| formula | symmetry | case | theory | remark | result |
|---|---|---|---|---|---|
| ZrFe3Ge2 | Pmmn | Zr and Ge on each other's sites, charge: 0 | ML-r2SCAN meta-GGA | - | close anti-site pair energy 2.22 eV |
| CoGaTaS$_{5}$ | P6$_{3}$mc | neutral Ga monovacancy (VGa), Ga-rich growth conditions | ML-r2SCAN+rVV10 | - | E$_{form}$ 2.80 eV |
| CdCr$_{2}$S$_{4}$ | Fd-3m | - | ML-r2SCAN meta-GGA | - | average lattice thermal conductivity κ$_{L}$ at 300 K without isotope scattering (Boltzmann transport equation, r2SCAN) 14.1 W m-1 K-1 |
| BaCuScTe2Se | Cmcm | Ti on Sc's site | ML-HSE06 hybrid DFT | further charges may be stable | transition level ε(+/0) measured from the VBM 0.15 eV |
| Sc8RuGa2 | C2/m | (11-2) surface | ML-r2SCAN meta-GGA | - | specific surface energy 1.36 J m⁻² |
| YAlO$_{3}$ | Pnma | migration of the Y vacancy, ion charge: 3, path: the easiest | ML-HSE06 on a learned potential's paths | - | E$_{mig}$ 4.07 eV |
| PbMg$_{3}$Zn$_{12}$Ge$_{16}$ | I-4m2 | - | ML-HSEsol | - | formation energy 0.01 eV/atom |
| PbSb$_{2}$O$_{6}$(10-11) (P-31m) on top of HfO$_{2}$(111) (Fm-3m) | - | - | ML-r2SCAN+rVV10 with HSE06 band edges | - | valence band offset ΔE$_{v}$ (positive if lower in HfO$_{2}$) 0.60 eV |